Estimates from a network trained on simulations for real and hypothetical materials

We ran ML-r²SCAN+rVV10 with HSE06 band edges on Fm-3m SrCl2(110) on Fd-3m Si(110) and found that its valence band offset (SrCl2 relative to Si) is -3.8 eV.

We ran ML-r²SCAN+rVV10 with HSE06 band edges on BaH2(011)/MgTe2O5(110), lattice match 2 and found that its valence band offset (BaH2 relative to MgTe2O5) is 0.0 eV.

We ran ML-r²SCAN+rVV10 with HSE06 band edges on Bi2Se3(0001)/hexagonal GaN(11-20) and found that its valence band offset (Bi2Se3 relative to GaN) is 0.3 eV.

When CaS(100)/ZnTe(110) is calculated with ML-r²SCAN+rVV10 with HSE06 band edges, the valence band offset (CaS relative to ZnTe) is -1.0 eV.

We ran ML-r²SCAN+rVV10 with HSE06 band edges on Pm-3m LaAlO3(110) on Pnnm CaCl2(010) and found that its valence band offset (LaAlO3 relative to CaCl2) is 0.4 eV.

We ran ML-r²SCAN+rVV10 with HSE06 band edges on F-43m GaSb(110) on I41/amd SrCu2P2(101) and found that its valence band offset (GaSb relative to SrCu2P2) is 0.5 eV.

When I4/mmm Na2HgO2(110) on P42/mnm SnO2(100), fit 2 is calculated with ML-r²SCAN+rVV10 with HSE06 band edges, the valence band offset (Na2HgO2 relative to SnO2) is 1.4 eV.

We ran ML-r²SCAN+rVV10 with HSE06 band edges on SrMg2Sb2(0001)/Ge(110) and found that its valence band offset (SrMg2Sb2 relative to Ge) is -0.5 eV.

We ran ML-r²SCAN+rVV10 with HSE06 band edges on Fm-3m Mg2Ge(110) on P-4m2 AlInP2(001) [zincblende (100)] and found that its valence band offset (Mg2Ge relative to AlInP2) is 1.0 eV.

When P63cm GdInO3(11-20) on Fd-3m Ge(110), fit 2 is calculated with ML-r²SCAN+rVV10 with HSE06 band edges (remark: 4f levels left out), the valence band offset (GdInO3 relative to Ge) is -3.1 eV.

We ran ML-r²SCAN+rVV10 with HSE06 band edges on CaZn2P2(0001)/CuInSe2(101) and found that its valence band offset (CaZn2P2 relative to CuInSe2) is 0.5 eV.

When P-3m1 Ge2Sb2Te5(0001) on Pm-3m CsHgF3(100) is calculated with ML-r²SCAN+rVV10 with HSE06 band edges, the valence band offset (Ge2Sb2Te5 relative to CsHgF3) is 1.3 eV.

When trigonal La2O3(0001)/PbS(100) is calculated with ML-r²SCAN+rVV10 with HSE06 band edges, the valence band offset (La2O3 relative to PbS) is -2.2 eV.

When TiCoSb(110)/K3Sb(10-11) is calculated with ML-r²SCAN+rVV10 with HSE06 band edges, the valence band offset (TiCoSb relative to K3Sb) is 0.3 eV.

We ran ML-r²SCAN+rVV10 with HSE06 band edges on Sr2TiO4(001)/Rb2CaH4(001) and found that its valence band offset (Sr2TiO4 relative to Rb2CaH4) is 0.1 eV.

We ran ML-r²SCAN+rVV10 with HSE06 band edges on Pmn21 Cu2HgSiS4(110) on R-3m RbLuSe2(10-11) and found that its valence band offset (Cu2HgSiS4 relative to RbLuSe2) is 0.0 eV.

When YPO4(110)/BaSe(100) is calculated with ML-r²SCAN+rVV10 with HSE06 band edges, the valence band offset (YPO4 relative to BaSe) is -3.5 eV.

When Li3Sb(111)/InTaO4(110), lattice match 2 is calculated with ML-r²SCAN+rVV10 with HSE06 band edges, the valence band offset (Li3Sb relative to InTaO4) is 4.4 eV.

When cubic CdSe(110)/cubic CdS(100) is calculated with ML-r²SCAN+rVV10 with HSE06 band edges, the valence band offset (CdSe relative to CdS) is 0.7 eV.

We ran ML-r²SCAN+rVV10 with HSE06 band edges on Cs2TeBr6(100)/CdZnTe2(100) [zincblende (110)] and found that its valence band offset (Cs2TeBr6 relative to CdZnTe2) is -1.3 eV.

We ran ML-r²SCAN+rVV10 with HSE06 band edges on InAs(110)/RbO(001) and found that its valence band offset (InAs relative to RbO) is 0.0 eV.

We ran ML-r²SCAN+rVV10 with HSE06 band edges on HgI2(001)/KO(111) and found that its valence band offset (HgI2 relative to KO) is -1.1 eV.

When LaLuO3(100)/Ge3N4(10-10) is calculated with ML-r²SCAN+rVV10 with HSE06 band edges, the valence band offset (LaLuO3 relative to Ge3N4) is -1.3 eV.

We ran ML-r²SCAN+rVV10 with HSE06 band edges on InSbS3(001)/MnO2(110) and found that its valence band offset (InSbS3 relative to MnO2) is 0.9 eV.